Estimated by a model fitted to DFT

| Compound | Theory | Remark | Result |
|---|---|---|---|
| hexagonal tungsten carbide (10-10)/rhombohedral B<sub>13</sub>C<sub>2</sub> (0001) | ML-estimated r2SCAN+rVV10 | - | work of separation per unit area 4.33 J m⁻² |
| hexagonal niobium nitride (10-10)/hexagonal tungsten diselenide (0001) | ML-estimated r2SCAN+rVV10 | this method failed a lab check: work of separation | work of separation per unit area 0.45 J m⁻² |
| cubic iridium (111)/trigonal tin disulfide (0001) | ML-estimated r2SCAN+rVV10 | this method failed a lab check: work of separation | work of separation per unit area 1.75 J m⁻² |
| Fm-3m Ag(111) on Pm-3m YMg(110) | ML-estimated r2SCAN+rVV10 | - | work of separation per unit area 2.2 J m⁻² |
| orthorhombic scandium monogermanide (001)/cubic scandium trialuminide (100) | ML-estimated r2SCAN+rVV10 | - | work of separation per unit area 1.94 J m⁻² |
| C11b TaNi<sub>2</sub> (110)/indium monoselenide (0001) (P6<sub>3</sub>/mmc) | ML-estimated r2SCAN+rVV10 | this method failed a lab check: work of separation | work of separation per unit area 1.18 J m⁻² |
| cubic niobium monoxide (100)/cubic titanium carbide (100) | ML-estimated r2SCAN+rVV10 | - | work of separation per unit area 5.17 J m⁻² |
| tantalum carbide (001) (rock salt structure)/bismuth (0001) interface | ML-estimated r2SCAN+rVV10 | this method has passed no lab check, and failed one on pairs that react | interface separation energy 0.77 J m⁻² |
| cubic SrHg (110)/cubic CoGa (110) | ML-estimated r2SCAN+rVV10 | - | work of separation per unit area 1.93 J m⁻² |
| cubic germanium (100)/orthorhombic palladium diselenide (001) | ML-estimated r2SCAN+rVV10 | - | work of separation per unit area 0.88 J m⁻² |
| Fm-3m RbCl(100) on Pa-3 ZnSe2(100) | ML-estimated r2SCAN+rVV10 | - | work of separation per unit area 0.26 J m⁻² |
| cubic yttrium phosphide (100)/B1 lithium fluoride (100) | ML-estimated r2SCAN+rVV10 | this method failed a lab check: work of separation | work of separation per unit area 0.47 J m⁻² |
| orthorhombic gold(III) oxide (010)/tetragonal RbAgO (110) | ML-estimated r2SCAN+rVV10 | - | work of separation per unit area 1.68 J m⁻² |
| Pnma Pd3B(110) on I41md NbAs(001) | ML-estimated r2SCAN+rVV10 | - | work of separation per unit area 4.09 J m⁻² |
| cubic niobium nitride (100)/cubic lead sulfide (111) | ML-estimated r2SCAN+rVV10 | this method failed a lab check: work of separation | work of separation per unit area 0.6 J m⁻² |
| Cmcm ScSi(010) on P63mc AlN(11-20) | ML-estimated r2SCAN+rVV10 | this method failed a lab check: work of separation | work of separation per unit area 1.59 J m⁻² |
| cubic cobalt disilicide (111)/CsCl-type HoMg (110) | ML-estimated r2SCAN+rVV10 | - | work of separation per unit area 3.08 J m⁻² |
| Fm-3m CaSe(100) on Pm-3m Mg3NF3(100) | ML-estimated r2SCAN+rVV10 | - | work of separation per unit area 0.96 J m⁻² |
| cubic LuMg (111)/face-centered cubic silver (111) | ML-estimated r2SCAN+rVV10 | - | work of separation per unit area 2.3 J m⁻² |
| hexagonal silver cobalt oxide (0001)/orthorhombic CsCuO (110) | ML-estimated r2SCAN+rVV10 | - | work of separation per unit area 1.11 J m⁻² |
| face-centered cubic gold (110)/tetragonal ditungsten boride (211) | ML-estimated r2SCAN+rVV10 | - | work of separation per unit area 3.27 J m⁻² |
| zircon-type zirconium silicate (100)/cubic zinc diselenide (100) | ML-estimated r2SCAN+rVV10 | - | work of separation per unit area 0.51 J m⁻² |
| F-43m AlAs(100) on Pbca PdS2(001) | ML-estimated r2SCAN+rVV10 | - | work of separation per unit area 0.64 J m⁻² |
| tetragonal Ta<sub>3</sub>B<sub>2</sub> (111)/trigonal silver subfluoride (10-10) | ML-estimated r2SCAN+rVV10 | - | work of separation per unit area 3.42 J m⁻² |
| cubic strontium titanate (110)/cubic indium antimonide (110) | ML-estimated r2SCAN+rVV10 | - | work of separation per unit area 0.55 J m⁻² |
| hexagonal Hf<sub>5</sub>Si<sub>3</sub> (10-10)/tetragonal yttrium disilicide (001) | ML-estimated r2SCAN+rVV10 | - | work of separation per unit area 3.44 J m⁻² |
| C-ended ditungsten carbide (110) (ζ-Fe2N structure)/Pt<sub>3</sub>Sn (111) interface | ML-estimated r2SCAN+rVV10 | this method has passed no lab check, and failed one on pairs that react | interface separation energy 2.9 J m⁻² |
| monoclinic neodymium niobate (22-1)/trigonal samarium oxysulfide (0001) | ML-estimated r2SCAN+rVV10 | - | work of separation per unit area 1.87 J m⁻² |
| cubic ScPt (110)/cubic HoTl (111) | ML-estimated r2SCAN+rVV10 | - | work of separation per unit area 2.26 J m⁻² |
| cubic Laves phase MgCu<sub>2</sub> (110)/face-centered cubic platinum (111) | ML-estimated r2SCAN+rVV10 | - | work of separation per unit area 3.9 J m⁻² |
| titanium dioxide (001) (anatase structure)/gold (001) interface | ML-estimated r2SCAN+rVV10 | this method failed a lab check: a work of adhesion's change between two substrates | interface separation energy 0.81 J m⁻² |
| monoclinic manganese phosphorus trisulfide (001)/α-GaGeTe (0001) | ML-estimated r2SCAN+rVV10 | - | work of separation per unit area 0.22 J m⁻² |